Estimates for ideal, clean interfaces

[estimated r²SCAN+rVV10] Fm-3m HgPo(110) on P63/mmc Cr2AlC(10-10): W_sep = 1.22 J/m2